Surrogate-model predictions

bcc niobium(100)/tetragonal dysprosium oxytelluride (103) stack / estimated r²SCAN+rVV10 (remark: this method failed a lab check: work of separation) / work of separation: 2.05 J/m²
cubic yttrium phosphide (100)/hexagonal Zr<sub>5</sub>Ge<sub>3</sub>(10-10) stack / estimated r²SCAN+rVV10 / work of separation: 2.34 J/m²
cerium(001) on a lithium oxide (111) (antifluorite structure) substrate / estimated r²SCAN+rVV10 (remark: this method failed a lab check: a work of adhesion's change between two substrates) / work of separation: 0.7 J/m²
hexagonal titanium(10-10)/bcc tantalum(100) stack / estimated r²SCAN+rVV10 / work of separation: 4.44 J/m²
hexagonal zinc(0001)/rhombohedral Pt<sub>3</sub>Te<sub>4</sub>(0001) stack / estimated r²SCAN+rVV10 / work of separation: 0.69 J/m²
Au(001) on ThO2(111) (fluorite structure) / estimated r²SCAN+rVV10 (remark: this method failed a lab check: a work of adhesion's change between two substrates) / work of separation: 0.81 J/m²
Cmcm CaTi2O4(010) on Pnma LaYO3(110) / estimated r²SCAN+rVV10 (remark: this method failed a lab check: work of separation) / work of separation: 2.11 J/m²
zircon-type calcium chromate (100)/ilmenite-type calcium stannate (01-12) stack / estimated r²SCAN+rVV10 / work of separation: 0.56 J/m²
cubic hafnium nitride (100)/cubic YPd<sub>3</sub>(110) stack / estimated r²SCAN+rVV10 / work of separation: 2.84 J/m²
hexagonal cobalt(0001)/tetragonal diiron boride (001) stack / estimated r²SCAN+rVV10 / work of separation: 5.01 J/m²
olivine-type beryllium aluminate (010)/cubic gallium nitride (100) stack / estimated r²SCAN+rVV10 / work of separation: 1.78 J/m²
tetragonal CoPt(101)/orthorhombic Ru<sub>5</sub>Si<sub>3</sub>(010) stack / estimated r²SCAN+rVV10 / work of separation: 3.78 J/m²
monoclinic CuAl(001)/cubic lead selenide (100) stack / estimated r²SCAN+rVV10 (remark: this method failed a lab check: work of separation) / work of separation: 1.25 J/m²
tetragonal copper tungsten sulfide (001)/fluorite thorium dioxide (110) stack / estimated r²SCAN+rVV10 / work of separation: 0.56 J/m²
gallium(010) on a molybdenum trioxide (100) (molybdite structure) substrate / estimated r²SCAN+rVV10 (remark: this method failed a lab check: a work of adhesion's change between two substrates) / work of separation: 0.99 J/m²
zinc-blende zinc telluride (100)/cubic rubidium fluoride (100) stack / estimated r²SCAN+rVV10 / work of separation: 0.37 J/m²